Predictions of a model fitted to DFT for materials that may not exist:

compound & symmetry & system & method & remark & result \\
\hline
Mg0.5Y0.5O1.07N0.12/GaSb & - & - & ML-r2SCAN with hybrid band edges & a learned potential made the glass; this method failed a lab check & electron barrier 1.84 eV \\
a-InGaAlOx (In:Ga:Al = 39:33:28) & - & - & ML-r2SCAN+rVV10 & a learned potential made the glass & Young's modulus 117 GPa \\
SnAlGaHgAs4 & I-4 & (110) surface plane & ML-DFT-r2SCAN & - & ionization potential 5.21 eV \\
Mn & I-43m & dilute W solute & ML-DFT-r2SCAN & - & heat of solution from its element 0.30 eV \\
YZn2KO4 & Pmn21 & (110) surface plane & ML-DFT-r2SCAN & - & ionization potential 4.51 eV \\
Ta0.6Ti0.4O1.97N0.22/4H-SiC & - & - & ML-r2SCAN with hybrid band edges & a learned potential made the glass; this method failed a lab check & electron barrier -0.18 eV \\
YCl3O12 & P63/m & - & ML-TASK & - & predicted band gap 6.80 eV \\
a-Si0.52La0.3Ti0.18Ox & - & - & ML-DFT-r2SCAN & a learned potential made the glass & predicted gap with tail states 3.47 eV \\